| Crystal | Functional | Remark | W_sep [J/m²] |
|---|---|---|---|
| monoclinic Sb2AsS2 (20-1) on top of tetragonal VNi3 (112) | ML-r2SCAN+rVV10 | this method failed a lab check | 1.94 |
| trigonal Zr5Te6 (11-20) on top of orthorhombic SiSe2 (010) | ML-r2SCAN+rVV10 | this method failed a lab check | 0.58 |
| tetragonal SrGa4 (112) on top of cubic BaS (100), fit 2 | ML-r2SCAN+rVV10 | this method failed a lab check | 0.59 |
| cubic Ir (110) on top of hexagonal Si3N4 (10-10) | ML-r2SCAN+rVV10 | this method failed a lab check | 3.22 |
| tetragonal TaAs (001) on top of tetragonal Cu2CdSnS4 (001) | ML-r2SCAN+rVV10 | this method failed a lab check | 3.11 |
| α-Al (111) on top of orthorhombic Ca3VN3 (001) | ML-r2SCAN+rVV10 | this method failed a lab check | 1.55 |
| F-43m BN(100) on Fm-3m MgS(100) | ML-r2SCAN+rVV10 | this method failed a lab check | 1.26 |
| Pm-3m ThRh3(110) on Fm-3m MgO(100) | ML-r2SCAN+rVV10 | this method failed a lab check | 1.28 |
| hexagonal VB2 (10-11) on top of orthorhombic SrCaSi (100) | ML-r2SCAN+rVV10 | this method failed a lab check | 1.21 |
| hexagonal Ru (0001) on top of tetragonal CuAlSe2 (103) | ML-r2SCAN+rVV10 | this method failed a lab check | 2.15 |
| F-43m BAs(110) on Fm-3m Au(110), fit 3 | ML-r2SCAN+rVV10 | this method failed a lab check | 1.68 |
| I41/amd WB(112) on R-3m GeSb2Te4(0001) | ML-r2SCAN+rVV10 | this method failed a lab check | 0.93 |
| cubic NaBr (110) on top of anti-K2NiF4-type Ca4P2O (110) | ML-r2SCAN+rVV10 | this method failed a lab check | 0.61 |
| tetragonal BaNb7O9 (001) on top of orthorhombic K2S3 (010) | ML-r2SCAN+rVV10 | this method failed a lab check | 0.97 |
| monoclinic LaNbO4 (010) on top of orthorhombic ZnSb (010) | ML-r2SCAN+rVV10 | this method failed a lab check | 0.46 |
| cubic BN (100) on top of monazite-type LaVO4 (010) | ML-r2SCAN+rVV10 | this method failed a lab check | 2.12 |
| tetragonal HgCdTe2 (001) [zincblende (100)] on top of hexagonal AcCl3 (10-10) | ML-r2SCAN+rVV10 | this method failed a lab check | 0.22 |
| P63/mmc NbSe2(0001) on I4/mmm Ba2PbO4(112) | ML-r2SCAN+rVV10 | this method failed a lab check | 0.54 |
| rock-salt NiO (100) on top of monoclinic Bi2Se3O10 (100) | ML-r2SCAN+rVV10 | this method failed a lab check | 0.62 |
| P-6m2 TaN(10-10) on Cmcm Al2TiO5(011) | ML-r2SCAN+rVV10 | this method failed a lab check | 0.92 |
| tetragonal SnO2 (100) on top of hexagonal Sr3GaN3 (10-11) | ML-r2SCAN+rVV10 | this method failed a lab check | 1.46 |
| fcc Ni (100) on top of orthorhombic Si2CN4 (100) | ML-r2SCAN+rVV10 | this method failed a lab check | 2.01 |
| cubic ScAl3 (110) on top of cubic C (100) | ML-r2SCAN+rVV10 | this method failed a lab check | 3.80 |
| tetragonal RbAgO (110) on top of fcc Cu (111) | ML-r2SCAN+rVV10 | this method failed a lab check | 0.90 |
| tetragonal SmSF (001) on top of trigonal ZrS2 (0001) | ML-r2SCAN+rVV10 | this method failed a lab check | 0.32 |
| rutile-type RuO2 (100) on top of monoclinic ScNbO4 (010) | ML-r2SCAN+rVV10 | this method failed a lab check | 1.19 |
| hexagonal InGaO3 (0001) on top of monoclinic ZnSiO3 (110) | ML-r2SCAN+rVV10 | this method failed a lab check | 1.38 |
| hexagonal Sc2O2S (0001) on top of A15 Nb3Au (111) | ML-r2SCAN+rVV10 | this method failed a lab check | 1.96 |
| t-ZrO2 (101) on top of CsCl-type YAg (111) | ML-r2SCAN+rVV10 | this method failed a lab check | 1.85 |
| hexagonal TaS2 (0001) on top of orthorhombic SrBi2Ta2O9 (110) | ML-r2SCAN+rVV10 | this method failed a lab check | 0.34 |
| cubic CoSi (110) on top of cubic TaC (100), fit 2 | ML-r2SCAN+rVV10 | this method failed a lab check | 2.21 |
| orthorhombic Ti9Se2 (010) on top of tetragonal AgInS2 (101) | ML-r2SCAN+rVV10 | this method failed a lab check | 1.99 |